Crystal; Symmetry; Theory; Result
BaCa2S3(010) surface; Immm, #71; ML-r²SCAN; IP 4.6 eV
AuCs3Sn4; Pmmn, #59; ML-r²SCAN; m_h* 0.6 m₀